## NaSbO3/CaSnO3, coherently strained to (001)-oriented KTa0.5Nb0.5O3
an ML model of a dielectric-dependent hybrid + spin-orbit coupling results
remark: this method failed a lab check
conduction band discontinuity ΔEc (positive if higher in the second layer): 1.8 eV

## Ca4Cd12S2Se18SnZn3 (P3)
ML-HSE06 with spin-orbit coupling where it matters, averaged at 300 K, over all directions results
⟨mh*⟩ (HSE06): 1.1 m_0

## CuPd2Ta (I4/mmm)
ML-r²SCAN results
bulk modulus K: 217 GPa

## (0001) CSc6V10 surface (P-31m)
ML-r²SCAN results
surface energy: 1.6 J m⁻²

## IrGa contact on AlAs(001)
ML-r²SCAN with HSE06 band edges results
remark: this method failed a lab check
n-type Schottky barrier: 0.9 eV

## Hf2Zr4Ta15C11N4 (P-3m1), (10-11) surface
ML-r²SCAN results
surface energy: 2.8 J m⁻²

## TiFe2 (P63/mmc), (11-21) surface
ML-r²SCAN results
meta-GGA (r2SCAN) adsorption energy for *F: -2.5 eV

## ClH2MgN (Cmmm)
ML-r²SCAN+rVV10 results
shear modulus: 22 GPa

## CaGeSn3 (Cm)
ML-HSE06 results
predicted energy band gap: 0.0 eV

## Br4LiY (I4_1/a)
ML-r²SCAN results
ΔHf: -2.0 eV/atom

## Co (Pm-3n), Si in dilute solid solution
ML-r²SCAN results
E_sol relative to the pure solute element: -1.0 eV

## GaAs/AlxGa1−xAs (x = 0.4375), coherently strained to (001)-oriented Ge
ML-HSE06 + spin-orbit coupling results
remark: this method failed a lab check
conduction band discontinuity ΔEc (positive if higher in the second layer): 0.3 eV